Machine-learning estimates for possibly hypothetical materials (not simulated directly).

Formula & Symmetry & System & Functional & Remark & Ionization potential [eV] \\
\hline
triclinic Cs2NiAsWO8(101) & P-1, no. 2 & from the bulk band edges & ML-r2SCAN & - & 4.95 \\
monoclinic Cd3O2S(010) & Cc, no. 9 & from the bulk band edges & ML-HSE06 & - & 6.64 \\
monoclinic BaLaTe2S6(100) & P21/c, no. 14 & from the bulk band edges & ML-r2SCAN+rVV10 & - & 4.97 \\
trigonal K2ZrV2O8(02-21) & P-3, no. 147 & from the bulk band edges & ML-HSE06 & - & 8.40 \\
A-site-ordered perovskite ErCu3Fe4O12(100) & - & from the bulk band edges & ML-HSE06 & 4f levels left out & 7.52 \\
rhombohedral Pm30MgN30S(3-1-21) & R-3, no. 148 & from the bulk band edges & ML-r2SCAN & 4f levels left out & 3.05 \\
monoclinic BeCdZn2P4(10-1) & P21, no. 4 & from the bulk band edges & ML-r2SCAN & - & 4.83 \\
Nb2Ir2GaBi & I-42d & (110) surface, from the bulk band edges & ML-r2SCAN & - & 4.36 \\
monoclinic AgYF4(001) & P21/c, no. 14 & from the bulk band edges & ML-HSE06 & - & 7.28 \\
AgGaS2 & I-42d & (110) surface, from the bulk band edges & ML-HSE06 & - & 6.52 \\
tetragonal Zn5Te3Se2(116) & I-4m2, no. 119 & from the bulk band edges & ML-r2SCAN & - & 5.48 \\
monoclinic CsGaHP3O10(001) & C2, no. 5 & from the bulk band edges & ML-r2SCAN & - & 6.31 \\
cubic KCl(100) & Fm-3m, no. 225 & from the bulk band edges & ML-r2SCAN & - & 6.60 \\
orthorhombic MgRhIrS4(010) & Imma, no. 74 & from the bulk band edges & ML-HSE06 & - & 5.97 \\
monoclinic Bi2W3O12(001) & P21/c, no. 14 & from the bulk band edges & ML-r2SCAN & - & 7.42 \\
ZnMnSiO4 & Cmcm & (010) surface, from the bulk band edges & ML-r2SCAN+U & - & 6.87 \\
tetragonal ZrSnO4(100) & I41/a, no. 88 & from the bulk band edges & ML-r2SCAN & - & 7.85 \\
Na2AgAs & Cmcm & (113) surface, from the bulk band edges & ML-HSE06 & - & 3.86 \\
BaSiSe3 & P21/c & (010) surface, from the bulk band edges & ML-HSE06 & - & 5.87 \\
rhombohedral KPrTe2(10-14) & R-3m, no. 166 & from the bulk band edges & ML-r2SCAN+rVV10 & 4f levels left out & 4.80 \\
monoclinic GdZrO4(001) & P21/c, no. 14 & from the bulk band edges & ML-r2SCAN & - & 6.21 \\
ScGaS2 & R-3m & (0001) surface, from the bulk band edges & ML-r2SCAN & - & 4.29 \\
trigonal Mn2Ga2S5(0001) & P-3m1, no. 164 & from the bulk band edges & ML-HSE06 & - & 5.09 \\
monoclinic Li2MgGeO4(010) & Pc, no. 7 & from the bulk band edges & ML-HSE06 & - & 7.57 \\